1. LaScTe6 in Pmmn, (012) surface: ML-r²SCAN E_surf 0.3 J/m2
2. Eu3Ni7P2(0001) in R-3m: ML-RPBE DFT-RPBE adsorption energy E_ads of C 2.3 eV
3. Si22BAsO48 in C2: ML-r²SCAN optical dielectric constant calculated with r2SCAN 2.3
4. Ba4Ca2NdAgGe8O24 in P1: ML-HSE06 (remark: 4f levels left out) estimated VBM–CBM gap 4.0 eV
5. amorphous Zr56Si35Y9 oxide: ML-r2SCAN with HSE06's shift (remark: a learned potential made the glass; this method failed a lab check) estimated Tauc optical gap 5.4 eV
6. a-Sc0.45Si0.37Al0.18O1.69: an ML model of a learned potential ρ 3.0 g cm⁻³
7. As4O7(012) in P21/c: ML-r2SCAN+rVV10 E_surf 0.3 J/m2
8. a-In0.26As0.14Te0.38S0.22: ML-r2SCAN+rVV10 (remark: a learned potential made the glass) energy of formation -0.3 eV per atom